## Fm-3m LiBr(100) on Pmc21 InGaN2(100) [wurtzite (11-20)]
ML-r2SCAN+rVV10 with HSE06 band edges results
valence band offset ΔEv (positive if lower in InGaN2): -1.52 eV